Surrogate-model predictions

[ML-estimated HSE06] monoclinic Ga2O3, nearest-neighbour configuration of an interstitial Fe atom and C occupying one O site: binding energy with pair and constituents neutral = 1.4 eV
[ML-HSE06] SiGe, ordered as zinc blende (the real alloy is random), one N atom in an interstitial position and the Sn-on-Ge substitution on neighbouring sites (remark: shallow levels aren't counted): transition level above valence band (0/-1) = 0.62 eV
[ML-estimated HSE06] 2H-MoS2 [P63/mmc], Se_S-Sn_Mo complex (remark: shallow levels aren't counted): transition level below conduction band (-1/-2) = 0.76 eV
[estimated HSE06] α-quartz SiO2, one F atom in place of a host O atom as a nearest neighbour of an interstitial Cr atom: binding energy (positive if they attract) (Fermi level at mid-gap) = 0.69 eV
[ML-predicted HSE06] β-Si3N4, interstitial Be in the 0 charge state: kinetic barrier to long-range diffusion = 0.6 eV
[ML-predicted HSE06] cubic BAs [F-43m], Mg on B's site next to interstitial Be (remark: shallow levels aren't counted): E(0/-1) − E_VBM = 0.18 eV
[surrogate r2SCAN] Al2O3 [C2/m], Ta interstitial with charge +5, θ-phase: kinetic barrier to long-range diffusion = 2.27 eV
[estimated HSE06] wurtzite AlN, Li on the Al sublattice with one Te atom in place of a host N atom as its nearest neighbour: binding energy when E_F lies at the conduction band's bottom = 1.93 eV
[ML-estimated HSE06] tetragonal rutile SnO2, nearest-neighbor pair of Si in place of one Sn atom and Re at a Sn site: complex binding energy for total charge +1 = 0.25 eV
[surrogate HSE06] 4H-SiC [P63mc], H interstitial and Sc on the C sublattice side by side: energy lowering upon pairing, Sc_C(+1) + H_i(+1) → Sc_C–H_i(+2) = 1.09 eV
[ML-estimated HSE06] hexagonal La2O3 [P-3m1], gallium in place of one lanthanum atom next to a missing lanthanum atom: binding energy with pair and constituents neutral = 0.51 eV
[estimated r2SCAN] ZrO2, Zr-site Be with an adjacent Zr vacancy, q = -6, monoclinic: migration barrier = 2.06 eV